# Estimates from a network trained on simulations for real and hypothetical materials (not simulated directly)

Q: What does ML-r2SCAN meta-GGA give for trigonal AsB2FO4 (P32, trigonal) (at a temperature of 300 K)?
A: The median lifetime (heat carriers) is 8 ps.

Q: What does ML-r2SCAN+U give for tetragonal CeGdI2O2 (P4mm, tetragonal)?
A: The highest phonon frequency is 544 cm-1.

Task: estimate the ML-HSE06 hybrid DFT result for monoclinic AgIn2SbTe2 (Cm, monoclinic).
Answer: estimated least direct gap 0.5 eV

Q: What does ML-r2SCAN shifted to the HSE06 gap give for monoclinic Cs3H11Ho2O14S6 (P21/c, monoclinic)?
A: The onset of direct absorption at 1 per μm is 5.7 eV.

Task: estimate the ML-r2SCAN meta-GGA result for Sr2CuRhPd6 (I4/m).
Answer: cohesive energy 4.1 eV/atom

Q: What does ML-r2SCAN meta-GGA give for tetragonal CEuNi (P42/mmc, tetragonal)?
A: The magnetisation is 1.18 T.

Q: What does ML-r2SCAN meta-GGA give for orthorhombic Bi2GaLiS5 (Cmc21, orthorhombic)?
A: The electron polaron binding is 41 meV.

Q: What does ML-HSE06+D3 give for tetragonal AlCdInTe4 (I-4, tetragonal)?
A: The magnetic moment is 0.00 μB/atom.

Q: What does ML-r2SCAN meta-GGA give for orthorhombic CrV6W (Cmmm, orthorhombic)?
A: The reflectance (633 nm) is 56 %.

Q: What does ML-r2SCAN meta-GGA give for trigonal CHf6Mo6 (P-3m1, trigonal) (remark: probably metallic, and in good metals electrons carry most of the heat)?
A: The minimum lattice thermal conductivity is 0.78 W/(m K).

Task: estimate the ML-r2SCAN+U result for Mn3GeBC5Cl2O11 (Cc).
Answer: distance to the next valence band of its spin 0.00 eV

Q: What does ML-r2SCAN meta-GGA give for tetragonal Ba2Ir3MgTl4 (P-4m2, tetragonal)?
A: The reflectance (450 nm) is 49 %.